These calculated values have been blurred a little, so none is exact.

Approximate r²SCAN | Cu Σ27(115) GB + vacancy (tight site, 3× cell) | per-defect segregation energy | about -0.2 eV
What does approximate HSE06 + SOC give for the CBO (ZnTe relative to GaSb) of the GaSb–ZnTe heterointerface on a (110) InP0.5625Sb0.4375 substrate (remark: this method failed a lab check: barrier for electrons)? 0.77 eV.
The approximate r²SCAN+rVV10 with HSE06 band edges functional places the VBO (WTeSe relative to HfSe3) for the HfSe3/WTeSe vdW heterojunction (remark: this method failed a lab check: barrier for holes) at 0.34 eV.
Checked the approximate HSE binding energy of the complex for neutral defects (positive if bound) for the V_W-H_i associate in 2H-tungsten diselenide and got about 2.08 eV.
For Mn_Al or Mn_Ga at the Al0.25Ga0.75As/GaAs(001) interface (2D concentration of 1.56×10¹⁴ atoms per cm²), the approximate HSE energy of segregation to the interface from within Al0.25Ga0.75As is about -0.01 eV.
System: the Zn0.1875Mg0.8125S0.875Se0.125–Zn0.9375Mg0.0625Se heterointerface on a (001) GaAs substrate; functional: approximate HSE06 + SOC; CBO (Zn0.9375Mg0.0625Se relative to Zn0.1875Mg0.8125S0.875Se0.125): about -0.37 eV.
The approximate r²SCAN with HSE06 band edges n-type SBH for a CaMg2 contact on GaN(0001) (remark: this method failed its lab check) is 0.67 eV.
For the VBO (SrFI relative to PbO) for the PbO/SrFI vdW heterojunction (remark: this method failed a lab check: barrier for holes), the approximate r²SCAN+rVV10 with HSE06 band edges value is -1.79 eV.
In the approximate HSE description of Be on B's site next to O on N's site in h-BN (P63/mmc), the binding energy of the complex for neutral defects (positive if bound) is 6.78 eV.
Our approximate PBE0 estimate of the binding energy of the complex for Al_Si^{0} + Si_Hf^{0} ⇌ (Al_Si-Si_Hf)^{0} (positive if bound) for the Al_Si-Si_Hf associate in hafnium silicate (#141) (remark: Al_Si–Si_Hf can rearrange into a lower defect) is about 1.20 eV.
In approximate HSE, the binding energy of the complex for Fermi level at the host's own trapped hole's level (positive if bound) associated with the Nb_Ti-V_Ti associate in rutile titanium dioxide (#136) (remark: sensitive to the host's soft mode; the host may rearrange around Nb_Ti–v_Ti(+1); the host may rearrange around v_Ti(0)) is -0.14 eV.
The approximate HSE number for the metastable (0/-) CTL above the VBM of the O_P-Zn_Ga associate in gallium phosphide is about 2.0 eV.
According to approximate r²SCAN, the metastable (-/2-) CTL above the VBM for the Be_Al-V_Al associate in aluminum arsenide (remark: Be_Al–v_Al can rearrange into a lower defect) equals 0.42 eV.
